{"formula": "ordered Mg0.5Zn0.5Te", "sg": "#60", "xc": "ML-r²SCAN and r²SCAN+rVV10", "static dielectric constant ε0": 9}
{"formula": "Cs3La2ScTe6", "sg": "#12", "xc": "ML-r²SCAN+rVV10", "me* [m_0]": 0.6}